Properties predicted by machine learning for real and hypothetical materials

Calculations on a-In2O3–SiO2–WO3–ZnO (37 mol% In2O3, 35.6 mol% SiO2, 15.1 mol% WO3, 12.3 mol% ZnO) with ML-r2SCAN+rVV10 (remark: a learned potential made the glass) yield a Young's modulus of 85 GPa. With ML-r2SCAN+rVV10, we obtain for Sc2Si3P3O2 (Pmn21, orthorhombic) a bulk modulus of 91 GPa. With ML-r2SCAN with hybrid band edges, we obtain for amorphous Nd0.6Si0.4O1.7 on Si (remark: a learned potential made the glass; this method failed a lab check; 4f levels left out) an electron barrier of 2.24 eV. Calculations on calcium in contact with AlGaN2 (0001) with ML-r2SCAN with HSE06 band edges (remark: this method failed a lab check) yield an electron barrier of 0.92 eV. Calculations on Dy3MoO6(BO3) (P63) with ML-hybrid DFT (HSE06) yield an electronic permittivity of 3.95. Calculations on Y2In2S (R-3m, rhombohedral) with ML-DFT (r2SCAN) yield a shear modulus of 26.1 GPa. With ML-r2SCAN with HSE06 band edges, we obtain for ScAg4 in contact with silicon (100) (remark: this method failed a lab check) an electron barrier of 0.16 eV. With ML-DFT (r2SCAN), we obtain for Ga3Si (Pm-3n, cubic) a mean linear thermal expansion at 300 K of 21.7 ppm/K. With ML-DFT (r2SCAN), we obtain for Ca2FeAg (P4/mmm, tetragonal) an energy of formation of 0.06 eV per atom. Calculations on Al0.0625Ga0.9375Sb/In0.1875Al0.0625Ga0.75Sb on InSb(110) with ML-HSE06 + spin-orbit coupling (remark: this method failed a lab check) yield an electron barrier from the first layer into the second of 0.03 eV. With ML-hybrid DFT (HSE06), we obtain for Si on Sb's site in Ba3Sr3Sb2N2 (P63/mmc) (remark: further charges may be stable) a transition level above valence band (+1/0) of 0.16 eV. Calculations on Mg2Fe6Co3P3O20 (P-1, triclinic) with ML-r2SCAN+U yield a hole mass of 24.2 m_e. With ML-r2SCAN with HSE06's shift, we obtain for a-La37As30Se33 (at.%) (remark: a learned potential made the glass; this method failed a lab check) a predicted Tauc gap of 1.90 eV. With ML-DFT (r2SCAN), we obtain for Cs3La(PO4)2 (R-3m) an electronic permittivity of 2.88. Calculations on Ge4Ir7Pt21 (Fm-3m, cubic) with ML-DFT (r2SCAN) yield a shear modulus of 76 GPa. With ML-r2SCAN+rVV10, we obtain for C9H4Cl6O4 (P21, monoclinic) a hole mass of 8.4 m_e. Calculations on InAl3Sb4(001) (I-42m, tetragonal) with ML-DFT (r2SCAN) yield an ionization potential of 5.05 eV. With ML-r2SCAN+rVV10 with HSE06 band edges, we obtain for Fm-3m BaSe(100) on I-42d CuBS2(110) a valence offset (film less substrate) of 0.67 eV. Calculations on Ta4PB(110) (P4/mcc, tetragonal) with ML-DFT (PBEsol) yield a work function of 3.97 eV. With ML-r2SCAN+rVV10, we obtain for YInGeS4 (P21, monoclinic) a shear modulus of 16.2 GPa. With ML-DFT (r2SCAN), we obtain for a-Si0.75Ta0.21Mg0.04O1.05N0.67 (remark: a learned potential made the glass) a predicted gap with tail states of 2.39 eV. Calculations on Os2Cd2B(010) (Cmcm, orthorhombic) with ML-DFT (r2SCAN) yield a work function of 3.71 eV. With ML-r2SCAN+rVV10, we obtain for cubic YPd3 (100)/rhombohedral germanium telluride (11-20) (remark: this method failed a lab check) a work of separation of 2.31 J/m². With ML-r2SCAN+rVV10 with HSE06 band edges, we obtain for Im-3m Ta(110) on Cmcm NaAlF4(010) (remark: this method failed a lab check) an electron barrier of 2.36 eV. With ML-hybrid DFT (HSE06), we obtain for RbAu3Te2(10-11) (P-3m1, trigonal) (from the bulk band edges) an ionization potential of 4.99 eV. Calculations on Cu3MoO3 (Pmma) with ML-DFT (r2SCAN) yield a predicted band gap of 0.00 eV. Calculations on MnRuSe3 (R-3, rhombohedral) with ML-r2SCAN+U yield a mean linear thermal expansion at 300 K of 11.8 ppm/K. Calculations on a sulfur-on-scandium antisite defect (SSc) in ErScSeS2 (Pnma, orthorhombic) (at the allowed chemical potentials that minimize its formation energy) with ML-r2SCAN with HSE06 band edges (remark: further charges may be stable) yield a formation energy with Fermi level in mid gap of 2.00 eV. With ML-r2SCAN+rVV10 with HSE06 band edges, we obtain for the cubic strontium telluride (100)/tetragonal AlInP2 (100) [zincblende (110)] heterojunction, lattice match 4 a valence offset (film less substrate) of 0.17 eV. With ML-r2SCAN+rVV10, we obtain for GaSeF(001) (P4/nmm, tetragonal) an ionization potential of 7.17 eV. With ML-HSE06 + spin-orbit coupling, we obtain for the Zn0.6875Cd0.3125S0.8125Te0.1875/In0.875Ga0.125As0.9375P0.0625 interface, coherently strained to (001)-oriented In0.27Ga0.73As (remark: this method failed a lab check) a hole barrier from the first layer into the second of -0.91 eV. With ML-HSE06+D3, we obtain for Sn2Sb2Te4S (P-3m1) a predicted band gap of 0.28 eV.